Machine-learning estimates, not calculations

crystal  symmetry  case  functional  remark  result
alpha-quartz O2Si  P3221, trigonal  As on the Si site adjacent to the Na interstitial  estimated HSE06 hybrid DFT  -  E_bind for (As_Si–Na_i)⁰ formed from As_Si⁻ + Na_i⁺ (positive = bound) 1.65 eV
Si  -  Zr diffusing interstitially, 4+ charge state  estimated r2SCAN meta-GGA  -  migration barrier 1.65 eV
HfZrO4  Pc  Ta on Hf's site next to interstitial Cr, an ordered alloy  ML-HSE06 hybrid DFT  -  E_bind for neutral pair from neutral constituents (positive = bound) 0.65 eV
cubic BAs  F-43m  interstitial Co next to interstitial Li  ML-HSE06 hybrid DFT  shallow levels aren't counted  ε(+/2+) − E_v 1 eV
Si2N2O  Cmc21  Zr migration by the interstitial mechanism, orthorhombic, charge 0  ML-predicted r2SCAN meta-GGA  -  migration barrier 1.09 eV
4H-SiC  P63mc  Cl on C's site next to Co on C's site  ML-predicted HSE06 hybrid DFT  -  E_bind for (Cl_C–Co_C)⁺ formed from Cl_C²⁺ + Co_C⁻ (positive = bound) 1.29 eV
NZr  Fm-3m, cubic  N-vacancy-assisted migration of N-site S, rock-salt  ML-r2SCAN meta-GGA  -  migration barrier 3.99 eV
diamond (C)  -  N at a substitutional site adjacent to Si at a substitutional site  ML-estimated HSE06 hybrid DFT  -  E_bind for neutral pair from neutral constituents (positive = bound) 1 eV
ZnTe  F-43m  Fe migration by the interstitial mechanism, zinc-blende, charge +3  ML-estimated r2SCAN meta-GGA  -  migration barrier 0.9 eV
HfO2  Pca21, orthorhombic  Hf-vacancy-assisted migration of Hf-site P, polar orthorhombic, 3- charge state  surrogate HSE06 hybrid DFT  -  migration barrier 3.75 eV
A-type La2O3  -  B on the La site adjacent to Ti on the La site  ML-predicted HSE06 hybrid DFT  shallow levels aren't counted  ε(−/0) − E_v 4.27 eV
2H-MoS2  P63/mmc  interstitial Cu next to interstitial H  ML-HSE06 hybrid DFT  -  E_bind for (Cu_i–H_i)⁰ formed from Cu_i⁰ + H_i⁰ (positive = bound) 1.21 eV
m-O2Zr  -  Mo on the Zr site adjacent to Sc on the Zr site  estimated HSE06 hybrid DFT  -  E_bind for n-type limit, E_F = E_c (positive = bound) -0.15 eV
anatase TiO2  I41/amd  W on Ti's site next to interstitial O  surrogate HSE06 hybrid DFT  shallow levels aren't counted  ε(2+/3+) − E_v 0.98 eV
bixbyite In2O3  Ia-3, cubic  Al on the In site adjacent to Te on the O site  estimated HSE06 hybrid DFT  -  E_bind for neutral pair from neutral constituents (positive = bound) 0.62 eV
sapphire (Al2O3)  -  Be on the Al site adjacent to the H interstitial  surrogate HSE06 hybrid DFT  -  E_bind for (Be_Al–H_i)²⁻ formed from Be_Al⁻ + H_i⁻ (positive = bound) -0.3 eV
rutile O2Sn  P42/mnm, tetragonal  As on the O site adjacent to the N interstitial  ML-predicted HSE06 hybrid DFT  -  E_bind for (As_O–N_i)⁶⁺ formed from As_O⁵⁺ + N_i⁺ (positive = bound) -0.29 eV
wurtzite GaN  P63mc  Hf on Ga's site next to interstitial F  estimated HSE06 hybrid DFT  shallow levels aren't counted  ε(+/2+) − E_v 0.21 eV
hafnon (HfO4Si)  -  Ga on the Hf site adjacent to Ga on the Si site  ML-predicted HSE06 hybrid DFT  -  E_bind for (Ga_Hf–Ga_Si)⁻ formed from Ga_Hf⁻ + Ga_Si⁰ (positive = bound) 0.59 eV
GaSb  -  Ga-vacancy-assisted migration of Ga-site Ti, 2- charge state  ML-predicted r2SCAN meta-GGA  -  migration barrier 1.81 eV
2H-WSe2  P63/mmc  Cl on Se's site next to Ti on W's site  ML-HSE06 hybrid DFT  -  E_bind for E_F = E_v + E_g/2 (positive = bound) 1.4 eV
zinc-blende ZnSe  F-43m  Be on Zn's site next to Ti on Zn's site  ML-estimated HSE06 hybrid DFT  shallow levels aren't counted  ε(+/2+) − E_v 0.97 eV
beta-Ga2O3  -  Sn on the Ga site adjacent to the Cu interstitial  surrogate HSE06 hybrid DFT  shallow levels aren't counted  ε(2+/3+) − E_v 1.44 eV
h-BN  P63/mmc  La on B's site next to N on B's site  estimated HSE06 hybrid DFT  -  E_bind for (La_B–N_B)²⁻ formed from La_B⁻ + N_B⁻ (positive = bound) 2.26 eV